Predictions of a model fitted to DFT for known or invented materials (not simulated directly)

monoclinic Cu5Ga in C2/m, Ga–Cu antisite pair, charge: 0 / ML-DFT-r2SCAN / antisite pair formation energy (nearby sites): 0.18 eV
orthorhombic SrSnO3 in Pnma, Sr–Sn antisite pair, charge: 0 / ML-DFT-r2SCAN / antisite pair formation energy (nearby sites): 4.17 eV
orthorhombic GdPd2Si in Pnma, Pd–Gd antisite pair, charge: 0 / ML-DFT-r2SCAN / antisite pair formation energy (nearby sites): 2.68 eV
tetragonal FeIn3 in I41/acd, Fe–In antisite pair, charge: 0 / ML-DFT-r2SCAN / antisite pair formation energy (nearby sites): 1.63 eV
Nb3B2AsPt3 in Amm2, Nb and Pt on each other's sites, charge: 0 / ML-DFT-r2SCAN / antisite pair formation energy (nearby sites): 1.74 eV
orthorhombic ZnSmON in Pmc21, Sm–Zn antisite pair, charge: 0 / ML-DFT-r2SCAN / antisite pair formation energy (nearby sites): 2.19 eV
orthorhombic Sc2NbRu3 in Cmmm, Ru–Nb antisite pair, charge: 0 / ML-DFT-r2SCAN / antisite pair formation energy (nearby sites): 2.14 eV
tetragonal YCrSi in P4/nmm, Cr–Si antisite pair, charge: 0 / ML-DFT-r2SCAN / antisite pair formation energy (nearby sites): 2.72 eV
hexagonal Ga2BAs3O12 in P63/m, Ga–B antisite pair, charge: 0 / ML-DFT-r2SCAN / antisite pair formation energy (nearby sites): 2.39 eV
monoclinic C2H4N8O2Zn in C2/c, C–H antisite pair, charge: 0 / ML-DFT-r2SCAN / antisite pair formation energy (nearby sites): 1.46 eV
LiYMn2GeO8 in Cc, Y and Li on each other's sites, charge: 0 / ML-r2SCAN+U / antisite pair formation energy (nearby sites): 1.55 eV
monoclinic CuAu2Zn8 in C2/m, Au–Zn antisite pair, charge: 0 / ML-DFT-r2SCAN / antisite pair formation energy (nearby sites): -0.08 eV
Ba2MgMoO6 in Fm-3m, Mg and Mo on each other's sites, charge: 0 / ML-DFT-r2SCAN / antisite pair formation energy (nearby sites): 3.44 eV
orthorhombic CrMn2B4 in Immm, Mn–Cr antisite pair, charge: 0 / ML-DFT-r2SCAN / antisite pair formation energy (nearby sites): 0.40 eV
hexagonal Ni3Si in P63/mmc, Ni–Si antisite pair, charge: 0 / ML-DFT-r2SCAN / antisite pair formation energy (nearby sites): 1.59 eV
trigonal Ga2GePdRh in P31m, Ga–Ge antisite pair, charge: 0 / ML-DFT-r2SCAN / antisite pair formation energy (nearby sites): 0.02 eV
orthorhombic Ni6CuInN2 in Fmmm, Ni–In antisite pair, charge: 0 / ML-DFT-r2SCAN / antisite pair formation energy (nearby sites): 1.78 eV
Fe5Zn3 in Cmmm, Fe and Zn on each other's sites, charge: 0 / ML-DFT-r2SCAN / antisite pair formation energy (nearby sites): 0.08 eV
monoclinic Ba2Pd2Ir3 in C2/m, Ir–Pd antisite pair, charge: 0 / ML-DFT-r2SCAN / antisite pair formation energy (nearby sites): 0.27 eV
cubic CdSe in F-43m, Cd–Se antisite pair, charge: 0 / ML-r2SCAN+rVV10 / antisite pair formation energy (nearby sites): 5.24 eV
tetragonal SrRhB in P4/nmm, Rh–Sr antisite pair, charge: 0 / ML-DFT-r2SCAN / antisite pair formation energy (nearby sites): 5.50 eV
Tl2Ge2O7 in C2/m, Tl and Ge on each other's sites, charge: 0 / ML-DFT-r2SCAN / antisite pair formation energy (nearby sites): 2.55 eV
hexagonal FeSc3O6 in P-6m2, Fe–Sc antisite pair, charge: 0 / ML-DFT-r2SCAN / antisite pair formation energy (nearby sites): 0.82 eV
AsS2 in P21, As and S on each other's sites, charge: 0 / ML-r2SCAN+rVV10 / antisite pair formation energy (nearby sites): 1.32 eV